Machine-learning estimates, not calculations

crystal; space group; case; method; result
zinc-blende GaP; -; Hf in interstitial configuration [0]; ML-r2SCAN; migration barrier 1.49 eV
C; Fd-3m; As substituting C and migrating via a C vacancy with charge +1, diamond-cubic; ML-predicted HSE06; hopping barrier for long-range diffusion 9.53 eV
GaN; P63mc; diffusing Br interstitials carrying total charge +3, wurtzite; estimated HSE06; kinetic barrier to long-range diffusion 1.49 eV
rock-salt TaC; -; Si_C–V_C complex; surrogate r2SCAN; activation energy for migration 4.37 eV
YF3; Pnma; interstitial Sb diffusion, orthorhombic, charge +5; ML-predicted r2SCAN; kinetic barrier to long-range diffusion 2.34 eV
ZnSe; F-43m; mobile interstitial Pt with charge 0, zinc-blende; surrogate r2SCAN; hopping barrier for long-range diffusion 0.6 eV
BeO; -; vacancy-mediated Cl_O (V_O partner), q = -1, wurtzite; estimated HSE06; migration barrier 5.5 eV
BAs; F-43m; Mn_B–V_B complex carrying total charge 0, zinc-blende; estimated r2SCAN; diffusion barrier 3.58 eV
Ga2O3; C2/m; interstitial Pd diffusion, β-phase, charge 0; ML-r2SCAN; kinetic barrier to long-range diffusion 0.4 eV
Al2O3; R-3c; Te_O + V_O complex in charge state +2, corundum; surrogate r2SCAN; energy barrier for diffusion (excluding formation) 3.38 eV
hcp Ru; -; substitutional W on the Ru sublattice diffusing with a Ru vacancy; estimated r2SCAN; diffusion barrier 2.43 eV
SiGe, ordered as zinc blende (the real alloy is random); -; mobile interstitial Ni carrying total charge +2; estimated r2SCAN; long-range migration barrier 0.56 eV
SiC; F-43m; Sr migration by the interstitial mechanism, 3C, charge +2; ML-estimated r2SCAN; kinetic barrier to long-range diffusion 2.16 eV
AlN; -; Hf interstitial, q = +2, wurtzite; ML-predicted HSE06; rate-limiting migration barrier 1.94 eV
ZrO2; -; N(O) diffusing via V(O) in charge state -1, tetragonal; surrogate r2SCAN; rate-limiting migration barrier 2.45 eV
GaSb; F-43m; Ge migration by the vacancy mechanism, zinc-blende, on Ga's site, paired with a vacancy of Ga, charge +2; ML-r2SCAN; migration enthalpy 1.85 eV
Sc2O3; -; mobile interstitial Cd [+2], bixbyite; estimated r2SCAN; migration enthalpy 1.28 eV
ZnS; F-43m; interstitial Ru [0], zinc-blende; ML-estimated r2SCAN; migration barrier 1 eV
Y3Al5O12; -; Be_int, q = +2, garnet; ML-estimated r2SCAN; long-range migration barrier 0.84 eV
YOF; R-3m; Fe_Y–V_Y complex in charge state -3, rhombohedral; estimated r2SCAN; migration energy 2.86 eV
GaAs; F-43m; -2 state of interstitial C, zinc-blende; ML-predicted r2SCAN; migration energy 0.97 eV
hafnon, HfSiO4; -; P_O with a neighbouring V_O with charge +1; ML-predicted HSE06; energy barrier for diffusion (excluding formation) 2.46 eV
rock-salt MgO; -; Ti substituting Mg and migrating via a Mg vacancy in charge state -2; ML-estimated r2SCAN; activation energy for migration 2.46 eV
polar orthorhombic HfO2; -; O-site Si with an adjacent O vacancy, q = 0; ML-predicted r2SCAN; migration barrier 2.28 eV